## rhombohedral Ta6V6NiMo4Rh (No. 166), neutral rhodium vacancy defect, Rh-rich
ML-r2SCAN results
defect formation enthalpy ΔHf: 4.16 eV